Estimates, from a fitted model

Columns: ML-estimated melting point [K]; ML-estimated volume per atom [Å³]; ML-estimated heat conductivity [W/(m K)]
FePdSi: 1349 13.09 6.2
K2Nd4Se7: 1602 29.9 1.55
YAlMg4: 983 23.2 23.0
V2Sn5O10: 1190 15.48 3.19
IrF5: 401 14.12 2.06
Cs0.5Rb1.5: 326 96.1 29.6
SrBi2: 1042 33.4 11.0
RbTaO4: 1203 16.50 1.37
BaV2: 1199 24.7 4.43
NaGaS2: 1167 22.3 3.50
MnSiRh2: 1666 13.11 24.4
K3CeBr6 [Fm-3m]: 930 37.5 0.76
Nd26In9Rh8: 1107 27.8 1.81
LuPt: 2404 20.1 40.4
Ba2B5Ir4Pb: 1809 16.43 11.2
Rb3PrI6: 882 48.4 0.466
BeSiAg2S4: 1215 18.95 0.75
Hg3MoO6: 917 14.97 1.39
Y2CuTe3WS4: 1322 24.5 1.25
ordered Zn0.5Cd0.5: 591 18.45 96
HoAlS3: 1440 20.7 1.47
GdO(NO3): 1217 12.30 3.29
AsBr3O: 334 28.3 0.89
N1.9B0.1: 146 16.53 2.02